Properties predicted by machine learning for known or invented materials:

formula & symmetry & system & functional & remark & result \\
\hline
BiAl0.75Sc0.25O3/SrTiO3 on NaTaO3(001) & - & - & an ML model of a dielectric-dependent hybrid+SOC & this method failed a lab check & hole barrier from the first layer into the second 0.58 eV \\
C10H8CdClN3S & P-1 & - & ML-r²SCAN+rVV10 & - & hole mass 6.5 m_e \\
La3Cu4ScO8 & P63/mmc & (11-20) surface & an ML model of the study of adsorption in HSE06 (starting from r²SCAN's structures) & - & adsorption energy of H by HSE06 0.40 eV \\
amorphous Zr31Bi27Sb26Pb16 oxide & - & - & ML-r²SCAN+rVV10 & a learned potential made the glass & Young's modulus 64 GPa \\
BaSb$_{2}$B$_{2}$O$_{7}$ & R32 & substitutional cobalt on the antimony site & ML-HSE06 & further charges may be stable & transition level above valence band (0/-1) 1.72 eV \\
TlNaSe$_{2}$ & I-42d & - & ML-HSE06 & - & predicted band gap 1.47 eV \\
Pd$_{3}$Rh$_{4}$Hf(10-11) slab & R-3m & - & ML-r2SCAN & - & work function 4.63 eV \\
SrNi2As2 & C2/c & - & ML-HSE06 & - & predicted band gap 0.00 eV \\
ScAlF6 & Fm-3m & - & ML-r2SCAN & - & energy of formation -3.92 eV/atom \\
BaB$_{2}$Te$_{4}$(10-17) slab & R-3m & - & ML-r²SCAN+rVV10 & - & surface energy 0.23 J/m2 \\
amorphous Si44C31In18Zn7 oxide & - & - & ML-r²SCAN+rVV10 & a learned potential made the glass & formation energy -2.44 eV/atom \\
SrAlTaO5 & C2/c & O vacancy & ML-r²SCAN with HSE06 band edges & further charges may be stable & transition level above valence band (0/-1) 5.10 eV \\